Every entry in this file is a machine-learned estimate of what the listed functional would return, not a calculated or measured result. Some random noise has been added.

ML-HSE06 puts the total binding energy (fully separated minus clustered, neutral charge states throughout) for a monovacancy with two B and one Be substituted in its first shell in Si-I at 2.7 eV.
Question: For the defect in silicon made by adding an interstitial Fe atom to a monovacancy with one Sn substituted in its first shell (remark: all defects neutral), what is the interstitial-to-cluster binding energy in ML-HSE06? Answer: about 2.96 eV.
ML-HSE06 predicts the incremental binding energy (separate cluster and interstitial minus the combined complex, all neutral) for Ge containing the Au_i defect attached to the InV cluster to be 4.14 eV.
Turning to an interstitial Ni atom complexed with substitutional Fe on the Ge site (Ni_i–Fe_Ge) in zinc blende SiGe (F-43m, No. 216, ordered arrangement of the alloy atoms), the ML-HSE06 complex binding energy (isolated defects minus complex) for neutral pair from neutral constituents amounts to 1.69 eV.
For the (Cl_Si–Fe_Si) defect complex in diamond cubic elemental silicon, we find the ML-HSE06 Eb (neutral pair from neutral constituents, isolated defects minus complex) to be 1.9 eV.
We report the ML-HSE06 pair binding energy for neutral pair from neutral constituents (energy cost of separating the pair) for a defect pair of cobalt at the silicon position and the scandium interstitial in zinc blende SiGe (an ordered alloy) as 2.3 eV.
Method: ML-HSE06; property: binding energy of the added interstitial; structure: a complex of one vacancy and three Sn on adjoining lattice sites in Ge with the O interstitial attached (remark: all defects neutral); value: 1.4 eV.
Next is a complex of one vacancy and one Be and three S on adjoining lattice sites in Si-I, where ML-HSE06 puts the total association energy (energy released when the vacancy and all dopants come together, all species neutral) at about 9.78 eV.
For P(Si)–Cd(Si) in zinc-blende Si0.5Ge0.5 (F-43m, ordered alloy structure), ML-HSE06 gives the binding energy of the complex (> 0 is attractive) for neutral pair from neutral constituents as 0.9 eV.
The ML-HSE06 number for the association energy (neutral pair from neutral constituents, isolated defects minus complex) of Bi on Si's site next to H on Ge's site in zinc-blende SiGe (F-43m, an ordered alloy) is 2.70 eV.
In this work, the pairing energy (neutral pair from neutral constituents, energy released on pairing) for Pt replacing Ge next to Zr replacing Si (Pt$_{Ge}$–Zr$_{Si}$) in zinc-blende Si$_{0.5}$Ge$_{0.5}$ (F-43m, compositionally ordered alloy) at the ML-HSE06 level is about 1.1 eV.
The sequential binding energy (energy with which the preformed neutral cluster holds one further neutral interstitial) for the complex formed when the Au_i defect joins a dopant-vacancy complex of composition PV in α-germanium, according to ML-HSE06, is 4.45 eV.
The table lists the ML-HSE06 total complex binding energy (summed formation energies of the neutral constituents minus that of the neutral cluster) for the N3AsV complex in diamond-cubic germanium as about 6.7 eV.
The binding energy (positive if they attract) (between neutral defects) obtained with ML-HSE06 for the F_Ge–Cu_Ge complex in diamond-cubic germanium is about 1.3 eV.
